Surrogate-model predictions

an Al (110)/MgSb$_{2}$O$_{6}$ (101) stack was studied in estimated r²SCAN+rVV10 (remark: this method failed a lab check: work of separation), where its interfacial work of separation equals 2.87 J m⁻².
a Sn (101)/Th$_{2}$N$_{2}$Te (103) stack was studied in estimated r²SCAN+rVV10 (remark: this method failed a lab check: work of separation), where its interfacial work of separation equals 0.86 J m⁻².